Machine-learning estimates for materials that may not exist (not first-principles results)

Task: estimate the ML-r2SCAN meta-GGA result for Rh2MnCa (space group P-3).
Answer: second-order elastic constant C44 33 GPa

Q: What does ML-r2SCAN meta-GGA give for Mg3Rh3Bi (space group I422)?
A: The second-order elastic constant C44 is 46 GPa.

Q: What does ML-r²SCAN+U give for TiCr3Se6O24 (space group R3)?
A: The second-order elastic constant C44 is 36 GPa.

Task: estimate the ML-r2SCAN meta-GGA result for SmPt3B2 (space group P6/mmm).
Answer: second-order elastic constant C44 71 GPa

Task: estimate the ML-r2SCAN meta-GGA result for ScNi2B2 (space group I4/mmm).
Answer: second-order elastic constant C44 143 GPa

Task: estimate the ML-r²SCAN+U result for Cu2TlCsO2 (space group P-4).
Answer: second-order elastic constant C44 8 GPa

Q: What does ML-r2SCAN meta-GGA give for NiCu2O3 (space group Cc)?
A: The second-order elastic constant C44 is 47 GPa.

Q: What does ML-r2SCAN meta-GGA give for Ga8Ag2Rh (space group C2/m)?
A: The second-order elastic constant C44 is 32 GPa.

Q: What does ML-r2SCAN meta-GGA give for SrGa3Pd4 (space group R3)?
A: The second-order elastic constant C44 is 31 GPa.

Task: estimate the ML-r2SCAN meta-GGA result for Co4IrSrSi2 (space group I4mm).
Answer: second-order elastic constant C44 57 GPa

Q: What does ML-r²SCAN+U give for lanthanum chromite (LaCrO3) (space group P-42m)?
A: The second-order elastic constant C44 is 100 GPa.

Task: estimate the ML-r²SCAN+rVV10 result for K2Sb3H14F5 (space group P-43m).
Answer: second-order elastic constant C44 6 GPa

Q: What does ML-r2SCAN meta-GGA give for Rh2RuPd2Co2 (space group R3)?
A: The second-order elastic constant C44 is 94 GPa.

Q: What does ML-r2SCAN meta-GGA give for Ni6Ti2LaSrGe6 (space group P4/mmm)?
A: The second-order elastic constant C44 is 59 GPa.

Task: estimate the ML-r2SCAN meta-GGA result for Tb7Sr3Ge4 (space group C2/m).
Answer: second-order elastic constant C44 33 GPa

Task: estimate the ML-r2SCAN meta-GGA result for Al4Au4Ca3 (space group Immm).
Answer: second-order elastic constant C44 32 GPa